| Crystal | Symmetry | Case | Functional | Valence band maximum below the vacuum level [eV] |
|---|---|---|---|---|
| (0001) trigonal YFeBi2O6 surface | P-31c | - | ML-r2SCAN+U | 4.49 |
| Na3CuF6 | P21/c | (10-2) surface | ML-r2SCAN+U+rVV10 | 7.57 |
| InGeF3 | P21/m | (010) surface | ML-r2SCAN+rVV10 | 5.40 |
| Bi2SeS2 | Immm | (110) surface | ML-r2SCAN+rVV10 | 5.48 |
| (102) orthorhombic ZnInPSe surface | I212121 | - | ML-r²SCAN | 5.63 |
| cubic strontium peroxide (SrO2) | Pa-3 | (100)-oriented surface | ML-r²SCAN | 4.04 |
| (110) orthorhombic Li2MgRuS4 surface | Pmn21 | - | ML-r²SCAN | 5.14 |
| cubic lithium zinc antimonide (LiZnSb) | F-43m | (111)-oriented surface | ML-r²SCAN | 3.58 |